Source of all values: a machine-learned model estimating the named method's output, not calculations or measurements. Some random noise has been added.

In the case of the Ga_Si substitutional defect in the interfacial region of VCoSi (relaxed from COD 8102916)/Si(111) (remark: an idealized interface), the dopant segregation energy (best interface site relative to the semiconductor interior, negative if the interface is preferred) from surrogate r2SCAN is about -0.8 eV.
Modelling the H_Se substitutional defect as a nearest neighbour of one Sb atom in place of a host Se atom in zinc-blende ZnSe with surrogate HSE06, one finds that the complex binding energy (sum of the two neutral formation energies minus that of the neutral pair) is about 1.4 eV.
The binding energy (neutral pair relative to its separate neutral parts, positive if bound) obtained with surrogate HSE06 for the nearest-neighbour configuration of Sn occupying one Ge site and Al at an interstitial site in germanium is 0.3 eV.
The surrogate r2SCAN value of the relaxed work of separation (impurity left on the energetically preferred surface) for the Cd(0001)/B-ended Ta2B(001) (CuAl2 structure) interface after the addition of 8.0 H atoms per square nanometre (remark: not checked against measurements) is 0.9 J/m².
For reference, the surrogate r2SCAN dopant segregation energy for In on the Ge sublattice where GdSi meets Ge(001) (remark: an idealized interface) is -0.9 eV.
System: the NbSi2 (CrSi2 type)/Ge(110) heterointerface hosting a single Hf interstitial (remark: an idealized interface); functional: surrogate r2SCAN; solute segregation energy (energy with the dopant at its preferred interface site less that with it in the semiconductor): -3.15 eV.
